Machine-learning estimates, not calculations

Formula; Theory; Remark; Work of separation [J/m2]
Sc (0001)/Co2Si-structured Ni2Si (100) interface; surrogate r2SCAN+rVV10; this method has passed no lab check, and failed one on pairs that react; 3.96
P6_3/mmc C (0001) deposited on P6_3/mmc BaAgSb (0001); surrogate r2SCAN+rVV10; this method failed a lab check: work of separation; 0.39
R-3m RbNdSe2(0001) on R-3m Sb2Te2Se(0001); surrogate r2SCAN+rVV10; -; 0.33
I4mm BaSrTi2O6 (110) [perovskite (100)] deposited on I-42d ZnGeP2 (100); surrogate r2SCAN+rVV10; -; 1.14
Pm-3m SmRh (111) deposited on P4/mmm PdHg (111); surrogate r2SCAN+rVV10; -; 2.93
I4/mmm WSi2 (110) deposited on P6/mmm YB2 (10-10); surrogate r2SCAN+rVV10; -; 4.59
Im-3m V (110) deposited on I4/mmm TiH2 (101); surrogate r2SCAN+rVV10; -; 3.73
C2/m TaTe2 (20-1) deposited on R-3 NaBiO3 (0001); surrogate r2SCAN+rVV10; this method failed a lab check: work of separation; 0.31
P63/mcm Sc5Si3(0001) on F-43m ZnSe(111)B; surrogate r2SCAN+rVV10; this method failed a lab check: work of separation; 2.04
Fd-3m La2Zr2O7 (110) deposited on R-3m UO2F2 (0001); surrogate r2SCAN+rVV10; -; 0.43
Pmmn Cu3Al (001) deposited on P6_3/mmc SrCuAs (0001); surrogate r2SCAN+rVV10; this method failed a lab check: work of separation; 1.14
P-62m TaN (10-10) deposited on P6_3/mmc Cd (0001); surrogate r2SCAN+rVV10; -; 2.2
P6/mmm LaGa2 (0001) deposited on Fm-3m Ni (111); surrogate r2SCAN+rVV10; -; 3.74
Pnnm Zr2Se (100) deposited on Ibam Ba2ZnSb2 (011); surrogate r2SCAN+rVV10; this method failed a lab check: work of separation; 1.15
P6/mmm HfB2(11-20) on Cmcm Pd3Te2(110); surrogate r2SCAN+rVV10; -; 2.93
Pm-3m ErMg (110) deposited on I4/mcm Mo5Si3 (101); surrogate r2SCAN+rVV10; -; 3.18